Approximate values: calculated results with some random noise added.

With approximate r²SCAN with HSE06 band edges, the hole barrier for the ZrSi₂/Si(001) metal-semiconductor junction, with segregated Be (remark: this method failed its lab check) is 1.01 eV.
Question: For Al- or Ga-site B at the Al₀.₂₅Ga₀.₇₅N-on-GaN(0001) interface (2.85 × 10¹⁴ atoms per square centimeter), what is the partition energy (inside Al0.25Ga0.75N less inside GaN) in approximate HSE06? Answer: about -0.1 eV.
The approximate HSE06 (VASP, unrelaxed, k points: 2) prediction for the shift of the electron barrier of the boron dopant replacing silicon at site 4 of atomic plane 3 (coordinated by 4 Si) at the interface between silicon and amorphous Ti₀.₅₀Si₀.₅₀, sample 14 is 0.29 eV.
Note on the Si-Sn pair (Si(C)–Sn(C)) in cubic diamond (C) (remark: Si_C–Sn_C(-2) may not be converged): transition level below conduction band (0/-2) with approximate HSE06 is about 0.49 eV.
Approximate r2SCAN segregation energy at the deepest site for Hg-doped Au at 650 K: about -0.39 eV.
If approximate HSE06 is used for the Ge-vacancy pair (Ge(Si)–V(O)) in alpha-quartz O₂Si, the resulting binding energy (positive if they attract) (between neutral defects) is about 1.2 eV.
For N on O's site next to Nb on Sn's site in rutile SnO2 (P42/mnm) (remark: N_O–Nb_Sn(+6) may not be converged; the host may rearrange around N_O–Nb_Sn(+6)), the transition level above valence band (+6/+1) expected from approximate HSE06 is about 0.60 eV.
Approximate HSE06 | the B-H pair (B(Si)–Hᵢ) in 4H-CSi | binding energy (positive if they attract) (between neutral defects) | about 4.17 eV
Entry for the Al-P pair (Al(Si)–P(Si)) in HfO₄Si (No. 141): approximate HSE06 binding energy (positive if they attract) (Al_Si(0) + P_Si(+1) → Al_Si–P_Si(+1)) = 0.23 eV.
Checked the approximate HSE06 binding energy (positive if they attract) (between neutral defects) for the Sn-vacancy pair (Sn(Zn)–V(Zn)) in wurtzite OZn and got 4.91 eV.
The approximate r2SCAN prediction for the unrelaxed work of separation of largely disordered CrZr on amorphous Al2O3 with 7 O/nm² between them (remark: a learned potential made the glass) is about 2.94 J/m².
The approximate r2SCAN value of the unrelaxed work of separation for crystalline NbAlC₂ in contact with a-HfO₂, with 2 O/nm² at the interface (remark: a learned potential made the glass) is 3.5 J/m².
The table lists the approximate r²SCAN+rVV10 with HSE06 band edges electron barrier from the lower sheet into the upper for a vertical ZnPS₃/In2Se3-oct heterostructure of monolayers as 1.94 eV.
Evaluating the metastable transition level above valence band (-3/-4) for the Sr-Sr pair (Sr(Hf)–Sr(Hf)) in ordered Hf₀.₅Zr₀.₅O₂ (No. 7, alloy with ordered site occupancy) (remark: Sr_Hf–Sr_Hf(-4) can rearrange into a lower defect) with approximate r2SCAN gives about 0.93 eV.
If approximate r²SCAN with HSE06 band edges is used for the NiSi₂/Si(111) metal-semiconductor junction, with segregated Zn (remark: this method failed its lab check), the resulting electron barrier is 0.99 eV.
Next is Au migration by the interstitial mechanism in TiO2 (P42/mnm, rutile, charge +3) (remark: The test that the top is a first-order saddle didn't settle), where approximate r2SCAN puts the migration barrier (along [0 0 1]) at 1.1 eV.
Property: electron barrier; system: I4/mmm VNi3(001) on F-43m CdS(110) (remark: this method failed a lab check: a barrier's change between two metals on one substrate); approximate r²SCAN+rVV10 with HSE06 band edges value: about -0.08 eV.
The approximate r2SCAN prediction for the upper bound on the migration barrier (in all three dimensions) of diffusion of the F(O)-V(O) complex in rutile GeO₂ (No. 136, charge state +3) (remark: The guest and the vacancy have formal charges of one sign, so they may repel, and be kept together only by the definition) is 2.0 eV.
